Surrogate-model predictions

sodium(100) [Im-3m] covered by ytterbium(100) [Fm-3m]
functional: surrogate r²SCAN+rVV10
work of separation: 0.72 J m⁻²

gallium arsenide (111)B [F-43m] covered by palladium monotelluride (0001) [P63/mmc]
functional: surrogate r²SCAN+rVV10
remark: this method failed a lab check: work of separation
work of separation: 1.92 J m⁻²

Fm-3m Ir(100) on R-3m NaLuS2(10-14)
functional: surrogate r²SCAN+rVV10
remark: this method failed a lab check: work of separation
work of separation: 1.77 J m⁻²

titanium trialuminide (001) [I4/mmm] covered by Co2MnSi(110) [Fm-3m]
functional: surrogate r²SCAN+rVV10
work of separation: 4.08 J m⁻²